Fr₂MoCl₄F₂ (space group C2/m) was studied in ML-r2SCAN+U+rVV10, where its hole mass equals 10.7 m_e. Within ML-r2SCAN, the (111) surface of GeMo2O6 (space group I41/amd) (from the bulk band edges) is found to have an ionization potential of 5.81 eV.